Estimates, from a fitted model

# ML-estimated thermal conductivity [W/m·K]; ML-estimated bulk modulus B [GPa]; ML-estimated Debye temperature [K]
Gd2TiO5, 3.27, 132, 420
Zn0.85Mg0.15Se, 4.50, 62, 270
Ba2 Lu2 S6 Se1, 1.38, 54, 230
KSi2BiO6, 1.61, 46.3, 350
Ag3 Bi3 S1 Se1 Te6, 0.282, 42.8, 140
Bi1 Co1 Ti1, 13.6, 128, 320
Co1 Ru1 Sn2, 5.9, 144, 310
Ag2 Ba1 Se4 Si1, 0.469, 42.3, 180
NaAlZn6Hg3Te11, 0.81, 41.2, 180
MgCu0.03Si0.97N2Yb0.02O0.03, 16.9, 177, 830
Br1 F1, 1.32, 9.6, 140
BiCoO(SbO4), 2.46, 105, 360
Ba1 Ge6 H18 O6 Zr1, 1.51, 16.5, 260
Ag0.98GaNa0.02Se2, 0.87, 52, 200
MnSi2, 10.3, 152, 730
Ag5 Rb1 Te3 (P4_2/mnm), 0.190, 35.2, 140
Fe1.99Ga0.01O3, 10.5, 215, 580
Cd2Si, 7.4, 63, 270
Ca5 Ga2 Sb6, 1.38, 43.9, 240
Ta0.8Sn0.2N0.87, 13.9, 232, 380
Ba2 Cd1 Sb2, 0.82, 33.9, 180
Na0.88Ag0.1InS1.9Se0.1, 1.08, 42.4, 260
F8 Fe1 Sb1, 2.67, 22.1, 280
AgCs2Br3, 0.314, 14.5, 110
CsLiTe, 0.94, 16.9, 160
H3 S3 Sm1, 1.45, 34.5, 280
Ag3 Ga3 O12 Tb4, 2.80, 132, 330
Pd1 Y1 (Fm-3m), 48.8, 93, 250
Li1 O1 Se1 Y1, 3.88, 71, 340
Cd0.98Be0.02Te, 3.26, 42.2, 160
Pna2_1 Li0.6Ag0.4GaSe2, 1.03, 46.5, 240
monoclinic KHo(WO4)2, 2.91, 115, 320